Task: estimate the ML-r2SCAN+rVV10 result for Zn2Ti2SbP3 (C2) (at 300 K).
Answer: phonon thermal conductivity of the isotopically pure crystal 8.1 W/m-K

Q: What does ML-r2SCAN+rVV10 give for NiSiSe3 (C2/m) (at 300 K)?
A: The phonon thermal conductivity of the isotopically pure crystal is 10.5 W/m-K.

Q: What does ML-DFT-r2SCAN give for Hg$_3$V$_2$O$_6$ (P$\bar{1}$) (temperature: 300)?
A: The isotopically pure average lattice thermal conductivity at 300 K (r2SCAN, BTE) is 2.08 W/m-K.

Task: estimate the ML-r2SCAN+U result for ZnAs$_3$N$_8$ (Iba2) (calculated at 300 K).
Answer: phonon thermal conductivity of the isotopically pure crystal 3.5 W/m-K

Task: estimate the ML-DFT-r2SCAN result for HfGe4O10 (C2/m).
Answer: isotopically pure average lattice thermal conductivity at 300 K (r2SCAN, BTE) 19.4 W/m-K

Q: What does ML-r2SCAN+rVV10 give for Mg$_4$Zn$_7$Se$_{11}$ (P2$_1$)?
A: The isotopically pure average lattice thermal conductivity at 300 K (r2SCAN, BTE) is 8.9 W/m-K.

Task: estimate the ML-DFT-r2SCAN result for Zn$_2$GeTe$_4$ (I$\bar{4}$2m).
Answer: isotopically pure average lattice thermal conductivity at 300 K (r2SCAN, BTE) 4.6 W/m-K

Task: estimate the ML-r2SCAN+rVV10 result for Li$_2$HgGeTe$_3$Se (Cm) (calculated at 300 K).
Answer: phonon thermal conductivity of the isotopically pure crystal 1.12 W/m-K

Q: What does ML-DFT-r2SCAN give for HfO(SO4) (C2/c) (at 300 K)?
A: The phonon thermal conductivity of the isotopically pure crystal is 2.48 W/m-K.

Q: What does ML-r2SCAN+rVV10 give for Ga$_5$As$_3$Te$_3$ (Pmm2) (calculated at 300 K)?
A: The phonon thermal conductivity of the isotopically pure crystal is 7.0 W/m-K.

Q: What does ML-DFT-r2SCAN give for SrCaYRuO$_6$ (Pc) (calculated at 300 K)?
A: The phonon thermal conductivity of the isotopically pure crystal is 2.78 W/m-K.

Q: What does ML-DFT-r2SCAN give for HgAu$_4$Ge$_2$S$_7$ (Cc)?
A: The isotopically pure average lattice thermal conductivity at 300 K (r2SCAN, BTE) is 0.53 W/m-K.

Task: estimate the ML-DFT-r2SCAN result for RbLiHfSe$_3$ (Cmcm) (temperature: 300).
Answer: isotopically pure average lattice thermal conductivity at 300 K (r2SCAN, BTE) 1.64 W/m-K

Task: estimate the ML-r2SCAN+rVV10 result for monoclinic TcK₂Se₂Br₂F₆ (P2₁/c) (at 300 K).
Answer: phonon thermal conductivity of the isotopically pure crystal 0.59 W/m-K

Task: estimate the ML-DFT-r2SCAN result for La$_2$HfMg$_2$TiN$_6$ (C2/c) (calculated at 300 K).
Answer: phonon thermal conductivity of the isotopically pure crystal 3.5 W/m-K

Task: estimate the ML-DFT-r2SCAN result for CuAl$_3$As$_2$Se$_2$ (P$\bar{4}$m2).
Answer: isotopically pure average lattice thermal conductivity at 300 K (r2SCAN, BTE) 10.3 W/m-K

Task: estimate the ML-DFT-r2SCAN result for Ca$_3$MgSn$_4$O$_{12}$ (Pnma).
Answer: isotopically pure average lattice thermal conductivity at 300 K (r2SCAN, BTE) 4.5 W/m-K

Task: estimate the ML-r2SCAN+rVV10 result for ZnHgSe$_2$ (R3m) (temperature: 300).
Answer: isotopically pure average lattice thermal conductivity at 300 K (r2SCAN, BTE) 1.16 W/m-K

Task: estimate the ML-DFT-r2SCAN result for La$_3$GaTe$_6$ (Cmc2$_1$) (temperature: 300).
Answer: isotopically pure average lattice thermal conductivity at 300 K (r2SCAN, BTE) 1.41 W/m-K

Task: estimate the ML-DFT-r2SCAN result for LiY2AgS4 (P21/c) (at 300 K).
Answer: phonon thermal conductivity of the isotopically pure crystal 1.12 W/m-K

Task: estimate the ML-DFT-r2SCAN result for LiTmSiO$_4$ (Pnma) (calculated at 300 K).
Answer: phonon thermal conductivity of the isotopically pure crystal 3.12 W/m-K

Task: estimate the ML-DFT-r2SCAN result for MgGa$_2$SiP$_4$ (Pmn2$_1$) (calculated at 300 K).
Answer: phonon thermal conductivity of the isotopically pure crystal 28.4 W/m-K

Task: estimate the ML-r2SCAN+U result for Ba$_6$Sr$_2$CaCo$_6$O$_{18}$ (C2) (calculated at 300 K).
Answer: phonon thermal conductivity of the isotopically pure crystal 1.47 W/m-K

Q: What does ML-DFT-r2SCAN give for Ga$_8$O$_5$(AsO$_4$)(AsO$_3$)$_3$ (Cm)?
A: The isotopically pure average lattice thermal conductivity at 300 K (r2SCAN, BTE) is 3.6 W/m-K.

Q: What does ML-r2SCAN+rVV10 give for BaCeAs$_2$ (R$\bar{3}$m) (calculated at 300 K)?
A: The phonon thermal conductivity of the isotopically pure crystal is 8.0 W/m-K.

Task: estimate the ML-DFT-r2SCAN result for Mg$_{14}$Sc$_3$Ga$_8$Os$_7$O$_{46}$ (Fmmm) (calculated at 300 K).
Answer: phonon thermal conductivity of the isotopically pure crystal 10.1 W/m-K

Q: What does ML-DFT-r2SCAN give for NdScO3 (P63cm) (temperature: 300)?
A: The isotopically pure average lattice thermal conductivity at 300 K (r2SCAN, BTE) is 8.4 W/m-K.

Task: estimate the ML-DFT-r2SCAN result for Cr$_2$YLaO$_6$ (P2$_1$/c) (calculated at 300 K).
Answer: phonon thermal conductivity of the isotopically pure crystal 5.3 W/m-K

Task: estimate the ML-DFT-r2SCAN result for KIn(SO$_4$)$_2$ (P$\bar{1}$) (calculated at 300 K).
Answer: phonon thermal conductivity of the isotopically pure crystal 1.15 W/m-K

Task: estimate the ML-DFT-r2SCAN result for HfSn$_7$O$_{16}$ (P2/m) (temperature: 300).
Answer: isotopically pure average lattice thermal conductivity at 300 K (r2SCAN, BTE) 29.7 W/m-K

Task: estimate the ML-r2SCAN+rVV10 result for tetragonal MgAg₂SiTe₄ (I4̄).
Answer: isotopically pure average lattice thermal conductivity at 300 K (r2SCAN, BTE) 0.84 W/m-K

Task: estimate the ML-r2SCAN+rVV10 result for Sr$_3$Mg$_3$Zn$_2$P$_6$ (C2).
Answer: isotopically pure average lattice thermal conductivity at 300 K (r2SCAN, BTE) 2.61 W/m-K